* Mn2Nb3C5 in #166: ML-r2SCAN (remark: without LO-TO splitting) highest zone-center phonon frequency 732 cm-1
* AgCuScY in #99: ML-r2SCAN mean linear thermal expansion at 300 K 13.2 ppm/K